Approximate values from a learned model

We ran ML-r2SCAN meta-GGA on Ba6Hf5TiO18 (space group C2/m) and found that its optical dielectric constant is 4.61.
When Sr₂Mg₂Bi₃ (space group C2/m) is calculated with ML-r2SCAN meta-GGA, the optical dielectric constant calculated with r2SCAN is 11.9.
We ran ML-r2SCAN meta-GGA on Zn₁₆Ti₆IrNbO₃₂ (space group P-1) and found that its optical dielectric constant calculated with r2SCAN is 5.45.
When AgGaSnSe₄ (space group I-4) is calculated with ML-r²SCAN and r²SCAN+rVV10, the optical dielectric constant is 7.63.
When RbCaBiO4 (space group P4122) is calculated with ML-r2SCAN meta-GGA, the optical dielectric constant calculated with r2SCAN is 3.51.
When K₄HgSb₂ (space group R-3m) is calculated with ML-r²SCAN and r²SCAN+rVV10, the optical dielectric constant is 4.99.
When In₁₁Sb₃O₂₄ (space group P1) is calculated with ML-HSE06 hybrid DFT, the optical dielectric constant is 4.06.
We ran ML-HSE06 hybrid DFT on SrGdO(BO3) (space group Pccn) and found that its optical dielectric constant is 3.18.